A fitted model's guesses (not simulated directly):

K2LiCo(CN)6 (P21/c), (10-3) surface, from the bulk band edges; ML-DFT-r2SCAN; valence band maximum below the vacuum level: 8.04 eV
beta-BiNbO4, (001) face, from the bulk band edges; ML-DFT-HSE06; valence band maximum below the vacuum level: 7.54 eV